# Neural-network predictions

ML-r2SCAN+rVV10 gives amorphous In39Al27Te34 (remark: a learned potential made the glass) an elastic modulus (E) of 39.8 GPa. ML-DFT-PBEsol predicts that CoMoSi (Pnma) has a bulk modulus K of 266 GPa. ML-r2SCAN+rVV10 gives a-Si16.1Nb10.3W3.9O69.7 (remark: a learned potential made the glass) a gravimetric density of 3.33 g/cm³. ML-r2SCAN+rVV10 gives amorphous Ta59Si21Sr20 oxide (remark: a learned potential made the glass) an elastic modulus (E) of 75 GPa.